Learned estimates of DFT results.

Q: What does ML-r2SCAN give for La2YMg5 (space group No. 139)?
A: The Drude plasma energy ħΩ_p is 2.96 eV.

Task: estimate the ML-r²SCAN+rVV10 result for a dilute W impurity in Bi (space group No. 166).
Answer: solution energy E_sol (elemental solute reference) 3.96 eV

Q: What does ML-r²SCAN+U give for CaMn2HfS6 (space group Cm)?
A: The K0 is 46.9 GPa.

Task: estimate the ML-r²SCAN+rVV10 result for single-layer phosphorene supported on Nb2CS2.
Answer: unrelaxed interfacial cleavage energy 0.33 J/m^2

Task: estimate the ML-r²SCAN+rVV10 result for BeN2Cl2 (space group No. 99).
Answer: electron effective mass m* 2.13 m0

Q: What does ML-r²SCAN+rVV10 give for the ScAl3Sb3P(1 1 0) surface (space group No. 31)?
A: The E_vac − E_VBM is 5.21 eV.

Task: estimate the ML-r²SCAN+rVV10 result for P63/mmc Tm(10-10) on a P4/mmm FePt(101) substrate (remark: this method failed a lab check).
Answer: separation work 3.79 J/m^2

Q: What does ML-r²SCAN+rVV10 with HSE06 band edges give for R3m GeTe(11-20) with an I4/mmm Mn2Au(001) overlayer (remark: this method failed a lab check)?
A: The n-type barrier height is 0.54 eV.

Q: What does an ML model of the study of adsorption in HSE06 (starting from r²SCAN's structures) give for the Na4Ag2BiP(0 1 1) surface (space group No. 20)?
A: The HSE06 ΔE_ads(H) is 0.28 eV.

Q: What does ML-r²SCAN+rVV10 give for the B-terminated aluminium diboride-structured MgB2(10−14)–Cr(110) interface (remark: this method failed a lab check)?
A: The ideal work of separation (W_sep) is 3.32 J/m^2.

Task: estimate the ML-r²SCAN+rVV10 result for Rb2GaBiSe4 (space group No. 82).
Answer: effective hole mass 1.21 m0

Task: estimate the ML-r2SCAN result for a dilute Ca impurity in Au.
Answer: solution energy E_sol (elemental solute reference) -2.10 eV